Calculated results with some random noise added

approximate HSE06 run on polar orthorhombic HfO2, nearest-neighbour configuration of the F_O substitutional defect and N at a site normally held by O (remark: F_O–N_O(+5) may not be converged) finished: ε(+5/+4) referenced to the valence band edge = 1.09 eV